# Estimates from a network trained on simulations for known or invented materials (not calculations)

Mo₃PdY₂ (space group No. 25); ML-DFT (r2SCAN); real part of the dielectric constant at a wavelength of 633 nm: -0.8
CaLaPd5In2 (space group P4/mmm); ML-DFT (r2SCAN); real part of the dielectric constant at a wavelength of 633 nm: -3.0
Al₄Pd₂V (space group No. 139); ML-DFT (r2SCAN); real part of the dielectric constant at a wavelength of 633 nm: 3.0
La₅Ge₂Bi₂ (space group No. 64); ML-r2SCAN+rVV10; real part of the dielectric constant at a wavelength of 633 nm: 6.4
Al₃Lu (space group No. 221); ML-DFT (r2SCAN); real part of the dielectric constant at a wavelength of 633 nm: 10.6
Bi₃Ag₄Y₄Sb₅ (space group No. 115); ML-DFT (r2SCAN); real part of the dielectric constant at a wavelength of 633 nm: 6.6
Cu₂Se (space group No. 14); ML-r2SCAN+rVV10; real part of the dielectric constant at a wavelength of 633 nm: 11.9
CuSr₃Ba₃Sb₂ (space group No. 189); ML-DFT (r2SCAN); real part of the dielectric constant at a wavelength of 633 nm: 3.5
FeNi₃Se₈ (space group No. 12); ML-r2SCAN+rVV10; real part of the dielectric constant at a wavelength of 633 nm: -2.7
Sc₆FGe₂ (space group No. 189); ML-DFT (r2SCAN); real part of the dielectric constant at a wavelength of 633 nm: 3.0
Hf2Ni3Co4 (space group C2/m); ML-DFT (r2SCAN); real part of the dielectric constant at a wavelength of 633 nm: -1.9
Zn₂AgHf (space group No. 59); ML-DFT (r2SCAN); real part of the dielectric constant at a wavelength of 633 nm: -1.2
Au₆Ag₂GaSc₆ (space group No. 216); ML-DFT (r2SCAN); real part of the dielectric constant at a wavelength of 633 nm: -3.2
InZn₂Gd (space group No. 225); ML-DFT (r2SCAN); real part of the dielectric constant at a wavelength of 633 nm: -4.9
BaNi2In5 (space group Immm); ML-DFT (r2SCAN); real part of the dielectric constant at a wavelength of 633 nm: -6.0
N₁₂Li₁₆AuS₈ (space group No. 156); ML-r2SCAN+rVV10; real part of the dielectric constant at a wavelength of 633 nm: 3.2